Estimates for ideal, clean interfaces

Task: estimate the estimated r2SCAN+rVV10 result for the Ba₃GeO(010) (Pnma)/TiO₂(112) (I4₁/amd) interface.
Answer: work of interfacial separation 1 J m-2

Q: What does estimated r2SCAN+rVV10 give for the Ir₃Si(110) (I4/mcm)/Ru(101̄1) (P6₃/mmc) interface?
A: The work of interfacial separation is 5.8 J m-2.

Task: estimate the estimated r2SCAN+rVV10 result for Fm-3m Ag(111) on I4/mmm Sr3Ti2O7(001) (remark: this method failed a lab check: work of separation).
Answer: work of interfacial separation 0.7 J m-2

Task: estimate the estimated r2SCAN+rVV10 result for the YH₂(110) (Fm3̄m)/Ba₂ZnSb₂(010) (Ibam) interface (remark: this method failed a lab check: work of separation).
Answer: work of interfacial separation 0.8 J m-2